Approximate values from a learned model (not first-principles results)

Y2Be2GeO7 in P-421m, tetragonal; ML-r2SCAN; refractive index 1.88
Zr6Ti6GaSiOs2 in Pm-3; ML-r2SCAN; ΔE_f with SOC -0.40 eV atom⁻¹
I4/mmm In(101) on P-43m Cu3NbSe4(110); ML-r2SCAN+rVV10; minimum interfacial distance 2.59 Å
CaRuF6 in R-3m, rhombohedral; ML-r2SCAN shifted to the HSE06 gap; static refractive index n(0) 1.63
LaAuSe2 in Pbcm, orthorhombic; ML-r2SCAN+rVV10; elastic constant C11 91 GPa
N2GeP in P21/c, monoclinic; ML-r2SCAN; bulk modulus under hydrostatic loading 45 GPa
C4H8TiO8 in P21/c, monoclinic; ML-r2SCAN+rVV10 shifted to the HSE06 gap; V-number 32.8
Ba2NpVS6 in Fm-3m, cubic; ML-r2SCAN; ε_2^inter(3 eV) 6.06